Learned estimates of DFT results (not first-principles results):

Task: estimate the ML-r2SCAN+U result for U₃Ba₄SO₁₂ (P2₁/c).
Answer: estimated energy gap 1.7 eV

Q: What does ML-r2SCAN+rVV10 give for the (1 0 -2) face of SnZn₂MgPN₅ (P2₁)?
A: The valence band maximum below the vacuum level is 4.8 eV.

Task: estimate the ML-r2SCAN result for a dilute Mo solute in Hf (P63/mmc).
Answer: solution energy E_sol (elemental solute reference) 1.2 eV

Task: estimate the ML-r2SCAN result for amorphous Si53La47 oxynitride with 7% N (remark: a learned potential made the glass).
Answer: estimated band gap including tail states 4.0 eV

Task: estimate the ML-r2SCAN result for the (1 0 0) face of Sc₆Ge₂AsN (I4₁32).
Answer: E_vac − EF 3.1 eV

Task: estimate the ML-r2SCAN+U result for Ca2AlCu2CoO7 (Ima2).
Answer: modulus of rigidity (G) 62 GPa

Q: What does ML-HSE06 give for Tl2U2O7 (I41/amd)?
A: The estimated energy gap is 3.0 eV.

Task: estimate the ML-r2SCAN+U result for Bi₃GaVAl₃O₁₂ (P2₁/m).
Answer: estimated energy gap 1.5 eV